Surrogate-model predictions

When rhombohedral Ca3Ni7V2 (space group #166) is calculated with ML-r2SCAN meta-GGA, the absorption cross section per unit volume of a small sphere in water from 700 to 1350 nm is 4.27 μm²/μm³.

We ran ML-r2SCAN meta-GGA on monoclinic La8Ni2C (space group #12) and found that its absorption cross section per unit volume of a small sphere in water from 700 to 1350 nm is 4.67 μm²/μm³.